Surrogate-model predictions

{"formula": "α-Al2O3", "case": "P replacing an O atom beside La in place of one Al atom", "xc": "ML-predicted HSE06", "binding energy (positive if they attract) (Fermi level at mid-gap) [eV]": 0.21}
{"formula": "rhombohedral LaAlO3", "case": "complex of Ca on the La site and a Ni_i interstitial", "xc": "ML-predicted HSE06", "binding energy with the Fermi level at the valence band's top [eV]": 1.08}